* CaHfSe3 in Pnma: ML-r2SCAN and r2SCAN+rVV10 static permittivity 28
* amorphous germanium-sulfur (55 at.% Ge and 45 at.% S): an ML model of a learned potential density 3.7 g/cm³
* a-B48O12N40: ML-r2SCAN (remark: a learned potential made the glass) static dielectric constant 5.5
* Ba8PdO2(001) surface in C2/m, No. 12: ML-r2SCAN+rVV10 work function 2.5 eV
* ZrIn11SnPd4Pb2 in C2, No. 5: ML-r2SCAN bulk modulus 72 GPa
* Ba2Al13 in P-1, neutral Ba vacancy, Ba-rich: ML-r2SCAN defect formation energy 2.6 eV
* InGaAs2–Sc0.6Ta0.4O1.9 interface: ML-r2SCAN with hybrid band edges (remark: a learned potential made the glass; this method failed a lab check) electron barrier 2.5 eV
* RbAu3S2(02-21) surface in P-3m1, No. 164: ML-r2SCAN ionization energy 4.8 eV